According to ML-r²SCAN+rVV10, a Sc (0001)/Ti-terminated 211 MAX-type Ti2SC (0001) stack (remark: this method failed a lab check) has a work of separation of 3.4 J/m2. At the ML-r²SCAN+rVV10 level, Tl(0001) on HfO2(110) (polar orthorhombic hafnia structure) (remark: this method failed a lab check) shows a work of separation of 0.8 J/m2. At the ML-r²SCAN+rVV10 level, Ir(001) on KCl(001) (rock salt structure) (remark: this method failed a lab check) shows a work of separation of 0.5 J/m2. At the ML-r²SCAN+rVV10 level, Bi(0001) on LaAlO3(10−14) (rhombohedral perovskite structure) (remark: this method failed a lab check) shows a work of separation of 0.4 J/m2. At the ML-r²SCAN+rVV10 level, a Tl (0001)/In2O3 (11−20) (corundum type) stack (remark: this method failed a lab check) shows a work of separation of 0.9 J/m2. According to ML-r²SCAN+rVV10, a Pb (111)/lithium metasilicate-type Li2SiO3 (100) stack (remark: this method failed a lab check) has a work of separation of 0.3 J/m2. At the ML-r²SCAN+rVV10 level, a RuAl (110)/TaN (001) (rock salt type) stack (remark: this method failed a lab check) shows a work of separation of 3.5 J/m2. At the ML-r²SCAN+rVV10 level, CuAu(101) on BeAl2O4(100) (olivine structure) (remark: this method failed a lab check) shows a work of separation of 1.4 J/m2. According to ML-r²SCAN+rVV10, an Ir (001)/La-terminated X1 oxyorthosilicate-type La2SiO5 (010) stack (remark: this method failed a lab check) has a work of separation of 1.3 J/m2. At the ML-r²SCAN+rVV10 level, an Y (0001)/δ-MoN-type MoN (10−10) stack (remark: this method failed a lab check) shows a work of separation of 3.4 J/m2. At the ML-r²SCAN+rVV10 level, CoAl(110) on CaF2(110) (fluorite structure) (remark: this method failed a lab check) shows a work of separation of 0.5 J/m2. According to ML-r²SCAN+rVV10, a Cr (110)/orthorhombic perovskite-type SrSnO3 (001) stack (remark: this method failed a lab check) has a work of separation of 3.3 J/m2. At the ML-r²SCAN+rVV10 level, a CuAu (101)/V-terminated A15-type V3Si (001) stack (remark: this method failed a lab check) shows a work of separation of 3.4 J/m2. At the ML-r²SCAN+rVV10 level, Ag(001) on BaWO4(001) (scheelite structure) (remark: this method failed a lab check) shows a work of separation of 0.5 J/m2. According to ML-r²SCAN+rVV10, a Pb (111)/delafossite-type PtCoO2 (11−20) stack (remark: this method failed a lab check) has a work of separation of 1.5 J/m2. According to ML-r²SCAN+rVV10, a Pd (111)/cubic perovskite-type SrVO3 (110) stack (remark: this method failed a lab check) has a work of separation of 1.2 J/m2. At the ML-r²SCAN+rVV10 level, an Os (0001)/C40-type NbSi2 (0001) stack (remark: this method failed a lab check) shows a work of separation of 5.3 J/m2. At the ML-r²SCAN+rVV10 level, a K (110)/zabuyelite-type Li2CO3 (001) stack (remark: this method failed a lab check) shows a work of separation of 0.2 J/m2. According to ML-r²SCAN+rVV10, an Ir (001)/rock salt-type TaC (001) stack (remark: this method failed a lab check) has a work of separation of 4.2 J/m2. At the ML-r²SCAN+rVV10 level, a Nb (110)/rock salt-type TaC (110) stack (remark: this method failed a lab check) shows a work of separation of 5.1 J/m2. At the ML-r²SCAN+rVV10 level, a Ba (110)/O-terminated delafossite-type PtCoO2 (0001) stack (remark: this method failed a lab check) shows a work of separation of 3.5 J/m2. At the ML-r²SCAN+rVV10 level, a Mg (0001)/Sn-terminated 211 MAX-type Zr2SnC (0001) stack (remark: this method failed a lab check) shows a work of separation of 1.7 J/m2. According to ML-r²SCAN+rVV10, an Al (001)/rock salt-type TiN (110) stack (remark: this method failed a lab check) has a work of separation of 2.6 J/m2.